Surrogate-model predictions

Q: What does surrogate HSE06 give for the Cl_C-Mg_C pair in 4H-SiC (remark: shallow levels aren't counted)?
A: The transition level below conduction band (+2/+1) is 2.2 eV.